ML estimates (not calculations).

Q: What does ML-HSE06 with spin–orbit coupling give for a Ga<sub>0.3125</sub>In<sub>0.6875</sub>As/AlSb<sub>0.75</sub>As<sub>0.25</sub> heterostructure, pseudomorphic on InP(001) (remark: this method failed a lab check)?
A: The VBO (In<sub>0.6875</sub>Ga<sub>0.3125</sub>As − AlAs<sub>0.25</sub>Sb<sub>0.75</sub>) is -0.2 eV.